ML estimates for materials that may not exist.

orthorhombic Co8Ga35Cr32Al5 (Immm) by ML-r2SCAN meta-GGA -> elastic constant (C12) 62 GPa
orthorhombic LaSrBO4 (Cmcm) by ML-r²SCAN+U -> elastic constant (C12) 64 GPa